Machine-learning estimates, not calculations

NbAs(001) [I41md]/Li(100) [Im-3m] junction by ML-estimated r2SCAN+rVV10 => ideal work of separation 2.6 J/m²
BaSnF6(11-20) [R-3]/LuNbO4(22-1) [C2/c] junction by ML-estimated r2SCAN+rVV10 => ideal work of separation 1.1 J/m²
Pm-3m TmMg(100) on P4/mmm PdHg(101) by ML-estimated r2SCAN+rVV10 => ideal work of separation 2.9 J/m²
Sr(001) on top of matlockite-structured LaOBr(001) by ML-estimated r2SCAN+rVV10 (remark: this method failed a lab check: a work of adhesion's change between two substrates) => ideal work of separation 0.4 J/m²
Pnma Co2Si(001) on P-3m1 PtSe2(0001) by ML-estimated r2SCAN+rVV10 => ideal work of separation 1.3 J/m²
LuIr2(111) [Fd-3m]/YNi2(111) [Fd-3m] junction by ML-estimated r2SCAN+rVV10 => ideal work of separation 5.1 J/m²
HfO2(10-1) [P21/c]/AlInN2(110) [Pmc21] [wurtzite (10-10)] junction by ML-estimated r2SCAN+rVV10 => ideal work of separation 2.3 J/m²
Pt(100) [Fm-3m]/Ba2PbO4(110) [I4/mmm] junction by ML-estimated r2SCAN+rVV10 (remark: this method failed a lab check: work of separation) => ideal work of separation 1.8 J/m²